Task: estimate the ML-r²SCAN+rVV10 result for amorphous As58Zn42 oxide (remark: a learned potential made the glass).
Answer: formation energy per atom (E_form) -1.61 eV per atom

Q: What does ML-r²SCAN+rVV10 give for a-Si56N23H21 (2.178 g/cm3) (remark: a learned potential made the glass)?
A: The formation energy per atom (E_form) is -0.28 eV per atom.

Q: What does ML-r²SCAN+rVV10 give for a-Al45Cl36N19 (2.060 g/cm3) (remark: a learned potential made the glass)?
A: The formation energy per atom (E_form) is -1.42 eV per atom.

Q: What does ML-r²SCAN+rVV10 give for a-Sn25Si8Te67 (remark: a learned potential made the glass)?
A: The formation energy per atom (E_form) is -0.03 eV per atom.